The Ni_Pt + Pt_Ni antisite pair in NiPt3Ru4 (P21/m, no. 11) (charge: 0) was studied in ML-DFT (r2SCAN), where its antisite pair formation energy (nearby sites) equals -0.22 eV.